Estimated by a model fitted to DFT

With ML-estimated r2SCAN+rVV10, we obtain for RbTmO2(0001) (R-3m) deposited on CuInSe2(103) (I-42d) a work of separation of 0.44 J/m².
Calculations on Cr2AlC(10-10) (P6_3/mmc) deposited on Ge(110) (Fd-3m) with ML-estimated r2SCAN+rVV10 (remark: this method failed a lab check: work of separation) yield a work of separation of 1.75 J/m².
Calculations on MoSe2(0001) (P6_3/mmc) deposited on RbErS2(0001) (R-3m) with ML-estimated r2SCAN+rVV10 yield a work of separation of 0.25 J/m².
With ML-estimated r2SCAN+rVV10, we obtain for La2Pd2O5(110) (P4_2/m) deposited on AlP(110) (F-43m) a work of separation of 1.26 J/m².
Calculations on Hf(10-10) (P6_3/mmc) deposited on ZnO2H2(001) (P2_12_12_1) with ML-estimated r2SCAN+rVV10 (remark: this method failed a lab check: work of separation) yield a work of separation of 2.81 J/m².
Calculations on K2SnCl6(110) (Fm-3m) deposited on LiBr(100) (Fm-3m) with ML-estimated r2SCAN+rVV10 yield a work of separation of 0.15 J/m².
With ML-estimated r2SCAN+rVV10, we obtain for Na(110) (Im-3m) deposited on LiCl(100) (Fm-3m) (remark: this method failed a lab check: work of separation) a work of separation of 0.23 J/m².
With ML-estimated r2SCAN+rVV10, we obtain for VP(10-10) (P6_3/mmc) deposited on ZrS2(0001) (P-3m1) (remark: this method failed a lab check: work of separation) a work of separation of 0.54 J/m².